Machine-learning estimates, not calculations

| Compound | Theory | Remark | Result |
|---|---|---|---|
| Pm-3m Sr3BiN(110) on Pnnm RuP2(010) | ML-estimated r2SCAN+rVV10 | - | work of interfacial separation 1.18 J m-2 |
| R3m MoS2(0001) on R3m BaTiO3(11-20) | ML-estimated r2SCAN+rVV10 | - | work of interfacial separation 0.41 J m-2 |
| Sc2C(0001) [P-3m1]/NiSi2(111) [Fm-3m] | ML-estimated r2SCAN+rVV10 | - | work of interfacial separation 3.21 J m-2 |
| ThN(100) [Fm-3m]/BaSnO3(100) [Pm-3m] | ML-estimated r2SCAN+rVV10 | this method failed a lab check: work of separation | work of interfacial separation 2.96 J m-2 |
| Al(110) [Fm-3m]/NbSe2(0001) [P63/mmc] | ML-estimated r2SCAN+rVV10 | - | work of interfacial separation 1.11 J m-2 |
| Mg(0001) on ZrC(110) (rock salt structure) | ML-estimated r2SCAN+rVV10 | this method has passed no lab check, and failed one on pairs that react | work of separation (WoS) 2.72 J m-2 |
| Sn(100) [I41/amd]/CsN3(110) [I4/mcm] | ML-estimated r2SCAN+rVV10 | this method failed a lab check: work of separation | work of interfacial separation 0.11 J m-2 |
| P-3m1 CaCd2P2(0001) on P63/m Si3N4(10-10) | ML-estimated r2SCAN+rVV10 | - | work of interfacial separation 1.7 J m-2 |
| Ti3AlC(100) [Pm-3m]/TaB2(10-11) [P6/mmm] | ML-estimated r2SCAN+rVV10 | - | work of interfacial separation 3.4 J m-2 |
| BaMg2P2(0001) [P-3m1]/Er2O2Se(01-11) [P-3m1] | ML-estimated r2SCAN+rVV10 | - | work of interfacial separation 0.89 J m-2 |
| PdSb2(110) [Pa-3]/ZrS3(001) [P21/m] | ML-estimated r2SCAN+rVV10 | this method failed a lab check: work of separation | work of interfacial separation 0.5 J m-2 |
| Cmcm Y3Ge4(001) on R-3m Y2C(0001) | ML-estimated r2SCAN+rVV10 | - | work of interfacial separation 2.11 J m-2 |
| Rb2O(110) [Fm-3m]/CaZnF4(101) [I41/a] | ML-estimated r2SCAN+rVV10 | - | work of interfacial separation 1.24 J m-2 |
| Pnma SnS(100) on P-1 Bi4O7(100) | ML-estimated r2SCAN+rVV10 | - | work of interfacial separation 0.61 J m-2 |
| Sr3SnO(100) [Pm-3m]/SrO(100) [Fm-3m] | ML-estimated r2SCAN+rVV10 | this method failed a lab check: work of separation | work of interfacial separation 1.14 J m-2 |
| Co(100) [Fm-3m]/Hf2Te(100) [C2/m] | ML-estimated r2SCAN+rVV10 | - | work of interfacial separation 2.97 J m-2 |
| NbGa3(112) [I4/mmm]/TiGa3(112) [I4/mmm] | ML-estimated r2SCAN+rVV10 | - | work of interfacial separation 3.17 J m-2 |
| Co2MnSi(111) [Fm-3m]/Ni3Sn4(20-1) [C2/m] | ML-estimated r2SCAN+rVV10 | - | work of interfacial separation 3.47 J m-2 |
| Ti5Al2C3(0001) [R-3m]/MgSiAs2(110) [I-42d] | ML-estimated r2SCAN+rVV10 | this method failed a lab check: work of separation | work of interfacial separation 2.96 J m-2 |
| Ar(111) [Fm-3m]/Sr2TiO4(110) [I4/mmm] | ML-estimated r2SCAN+rVV10 | - | work of interfacial separation 0.15 J m-2 |
| NaBr(110) [Fm-3m]/RbHoS2(10-14) [R-3m] | ML-estimated r2SCAN+rVV10 | - | work of interfacial separation 0.42 J m-2 |
| Pd4S(110) [P-421c]/Ta3S2(010) [Aem2] | ML-estimated r2SCAN+rVV10 | - | work of interfacial separation 1.68 J m-2 |
| NaH(100) [Fm-3m]/PbF4(001) [I4/mmm] | ML-estimated r2SCAN+rVV10 | - | work of interfacial separation 1.34 J m-2 |
| MgPd(111) [Pm-3m]/ZrS2(0001) [P-3m1] | ML-estimated r2SCAN+rVV10 | this method failed a lab check: work of separation | work of interfacial separation 1.3 J m-2 |